Calculated results with some random noise added

Q: What does approximate r²SCAN give for Mn diffusing interstitially in polar orthorhombic hafnium oxide (+3 charge state, unpaired electrons: 4) (remark: r2SCAN's barrier changed by +0.44 eV from the smaller supercell to the larger, so it may not be converged in the cell's size)?
A: The migration barrier (along [0 0 1]) is 2.97 eV.